Machine-learning estimates for known or invented materials:

With ML-r²SCAN with HSE06 band edges, we obtain for nitrogen replacing oxygen (N_O) in SrSn₂O₃ (#62) (growth conditions most conducive to defect formation) (remark: further charges may be stable) a formation energy in the -1 charge state with the Fermi level at the valence band maximum of 2.99 eV.
With ML-r²SCAN with HSE06 band edges, we obtain for antisite yttrium on the antimony sublattice (Y_Sb) in Sr₂YSbO₆ (#225) (growth conditions most conducive to defect formation) (remark: further charges may be stable) a formation energy in the -1 charge state with the Fermi level at the valence band maximum of 4.76 eV.
Calculations on hydrogen in an interstitial position (Hᵢ) in diamond (C) (growth conditions most conducive to defect formation) with ML-r²SCAN with HSE06 band edges (remark: further charges may be stable) yield a formation energy in the -1 charge state with the Fermi level at the valence band maximum of 8.69 eV.
Calculations on Mg on Y's site in Y2WO6 (P212121) (in the growth that favours it most) with ML-r²SCAN with HSE06 band edges (remark: further charges may be stable) yield a formation energy in the -1 charge state with the Fermi level at the valence band maximum of 3.27 eV.